# Values estimated by a neural network for real and hypothetical materials (not calculations)

1. CsCuIBr$_{2}$ in P-1, no. 2: ML-r²SCAN+rVV10 C$_{33}$ 25 GPa
2. Y$_{6}$Pt$_{2}$S in P2$_{1}$/c, no. 14: ML-r²SCAN+rVV10 lowest Drude plasma frequency 1.4 eV
3. HfPdCo in I4mm, no. 107: ML-r²SCAN C$_{66}$ 102 GPa
4. Sr$_{2}$Hf$_{7}$O$_{16}$ in R-3, no. 148: ML-r²SCAN average longitudinal optical (LO) phonon energy 76 meV
5. Tl$_{3}$ScAs$_{2}$O$_{6}$ in P-3m1, no. 164: ML-r²SCAN shifted to the HSE06 gap η$_{max}$ of an ideal 0.5 μm thick solar cell (direct transitions only) 1 %
6. FrZnBr$_{3}$ in C2/c, no. 15: ML-r²SCAN+rVV10 density 5.0 g/cm³
7. MnRh3Sb4 in Aem2: ML-r²SCAN+rVV10 atomization energy per atom 4.4 eV atom⁻¹
8. Y$_{2}$Ge in Cmcm, no. 63: ML-r²SCAN reflectivity (633 nm) 48 %
9. LaSiP$_{3}$ in P2$_{1}$/c, no. 14: ML-r²SCAN shifted to the HSE06 gap η$_{max}$ of an ideal 0.5 μm thick solar cell (direct transitions only) 20 %
10. La$_{6}$Cu$_{2}$S in P2$_{1}$/c, no. 14: ML-r²SCAN degree of transport spin polarisation 2 %
11. Pd$_{12}$Al$_{3}$Sb in P4/mmm, no. 123: ML-r²SCAN interband part of Im ε(ω) at a photon energy of 0.5 eV 52
12. SrTi$_{5}$Co$_{4}$ in P4/mmm, no. 123: ML-r²SCAN solar energy absorption of an opaque layer 47 %